Estimates, from a fitted model

Table. ML-estimated atomic volume [Å³].
orthorhombic KAuO5 (Ibam), 15.78
O9As4, 12.72
Y2Ca2GeO7, 13.51
ZnAu2O4, 11.96
NNiF6, 12.65
KCeTe2, 37.8
orthorhombic CsCaAs3O9 (Pnma), 16.23
Cd4Si4Ni4Pb4BrO28, 13.20
K2Ag4Pt3N12H24, 10.75
NaCaBe2B2S6F, 17.97
Cu1.7578Sr0.1122Mn0.43Fe0.7BO5, 10.28
InF4, 13.41
AsClF8, 15.16
Fe10PH15C5O2, 8.18
Ca21Zn4Sb18, 29.4
VSnPt, 18.52
Sr17Dy16Zn8Pt4O57, 13.66
BaSiRu, 26.7
SrAg2MnP2O8, 12.99
LaPbPt, 24.5
orthorhombic K5Na2TbF10 (Pnma), 16.82
Zn0.76Cd0.24S, 21.0
RbNa2BiO3, 18.41
As5Cs7In3Ta, 38.0
Ag0.2K0.8GaO2, 15.79
Ta7Zn6C3 (Cmmm), 14.13
Li8PC5ClO3, 12.27
MnH7IC3O7, 11.99
Cs5Mo8AsH6O32, 15.87
orthorhombic MgH4Sb2O6 (Fddd), 11.74
CdPb2SO6, 15.18
Sr3Na2AgAs3, 26.8